Compound  Symmetry  Case  Theory  Remark  Result
Zn3SeS2  Cc, No. 9  Se-on-Zn antisite  ML-DD-RSH-CAM  further charges may be stable  transition level above valence band (0/-1) 2.47 eV
Ta5Mn2W5  C2/m  (31-3) surface  ML-DFT-r2SCAN  -  surface energy 2.96 J/m²
CaMg7Mo8N16  P63/mmc, No. 194  at 300 K  ML-DFT-r2SCAN  -  isotopically pure lattice thermal conductivity 35 W/(m K)
interface between AlLu and HfO2  -  -  ML-DFT-r2SCAN  a learned potential made the glass; this method failed a lab check  effective work function 3.35 eV
AgCoTe4  C2/m, No. 12  (112) surface plane  ML-DFT-r2SCAN  -  surface energy 0.36 J/m²
NiMg3S4  I-42m, No. 121  -  ML-r²SCAN+rVV10  -  formation energy -1.26 eV per atom
Sc10PaNb9O40  P2, No. 3  -  ML-DFT-r2SCAN  -  electronic permittivity 5.05
BaZn2N2  I41/amd, No. 141  (001) surface plane  ML-DFT-r2SCAN  -  surface energy 0.76 J/m²
MnTiSiO5  P-1, No. 2  Ti self-interstitial, in the growth that favours it most  ML-r²SCAN with HSE06 band edges  further charges may be stable  formation energy with Fermi level in mid gap -0.09 eV
Sr4BiPO  I4mm, No. 107  -  ML-HSE06, on the structure from r²SCAN  -  electronic permittivity 6.87
junction between In0.375Al0.625As0.625Sb0.375 and GaSb grown on InAs(001)  -  -  ML-HSE06 + spin-orbit coupling  this method failed a lab check  hole barrier from the first layer into the second -0.55 eV
amorphous Co43B35Al17Sc5  -  -  ML-DFT-r2SCAN  a learned potential made the glass  formation energy -0.19 eV/atom
Bi4V2O11  P-1, No. 2  Mo-for-vanadium substitution, in the growth that favours it most  ML-r²SCAN with HSE06 band edges  further charges may be stable  formation energy with Fermi level in mid gap -0.46 eV
hexagonal BN(0001) grown on rhombohedral AlF3(10-14)  -  -  ML-r²SCAN+rVV10  this method failed a lab check  work of separation 0.20 J/m²
BaAgSb  P63/mmc, No. 194  interstitial H  ML-r²SCAN+rVV10 with HSE06 band edges  further charges may be stable  transition level above valence band (0/-1) 0.00 eV
tetragonal Ba2ZrO4(001) on rhombohedral AlF3(01-12), lattice match 3  -  -  ML-r²SCAN+rVV10 with HSE06 band edges  -  valence offset (film less substrate) 6.79 eV
BiOBr monolayer on an AuIn2(111) electrode  -  -  ML-r²SCAN+rVV10 with HSE06 band edges  this method failed a lab check  electron barrier -0.41 eV
amorphous Al0.8B0.2O1.5 on 4H-SiC  -  -  ML-r²SCAN with hybrid band edges  a learned potential made the glass; this method failed a lab check  electron barrier 1.31 eV
RbIn3S5  Pm  -  ML-r²SCAN+rVV10, without spin-orbit coupling, averaged at 300 K  -  mean hole mass 1.69 mₑ
crystalline AlN on amorphous ZrO2  -  -  ML-DFT-r2SCAN  a learned potential made the glass  unrelaxed work of separation 3.13 J/m²
Hf2Mg3InB9  P4/nmm, No. 129  -  ML-DFT-r2SCAN  -  plasma frequency 4.27 eV
Ba11CaSi9  Iba2  -  ML-DFT-HSE06  -  estimated band gap 0.59 eV
amorphous Y75Si16Ti9 oxide  -  -  an ML model of a learned potential  -  density 4.65 g/cm³
Al50As34Se16 glass  -  -  ML-r²SCAN+rVV10  a learned potential made the glass  Young's modulus 60 GPa
Sm on top of 3C-SiC(100)  -  -  ML-DFT-r2SCAN  -  interface energy 0.96 J/m²
Hf3MnFe8  R3m, No. 160  (10-14) surface plane  ML-DFT-r2SCAN  -  surface energy 2.63 J/m²
Cd2Ge(P2O7)2  P212121, No. 19  -  ML-DFT-HSE06  -  estimated band gap 5.62 eV
LaMg4Ge2  P42/mnm  neutral Ge vacancy, Ge-rich  ML-DFT-r2SCAN  -  formation energy 2.37 eV
α-In2Se3 monolayer (octahedral In down) on a Sn(100) electrode  -  -  ML-r²SCAN+rVV10  -  unrelaxed work of separation 0.46 J/m²
FeCoP2O7  C2/c  -  ML-r²SCAN+U and HSE06  -  electronic permittivity 3.02
BaSr2WO6  C2/c, No. 15  -  ML-DFT-r2SCAN  -  hole mass 4.6 m_e
Si0.6Ba0.29La0.11OxNy glass (N/(N+O) = 0.35)  -  -  ML-r²SCAN+rVV10  a learned potential made the glass  formation energy -2.51 eV/atom